Surrogate-model predictions

Formula, Case, Theory, Kinetic barrier to long-range diffusion [eV]
3C-SiC, O(Si) diffusing via V(Si) carrying total charge 0, estimated HSE06, 6.95